The V_{Sr} (q = 0) defect in ScSrC4N7 (P63mc, #186) (Sr-rich regime) was studied in ML-DFT (r2SCAN), where its ΔEf equals 8.93 eV.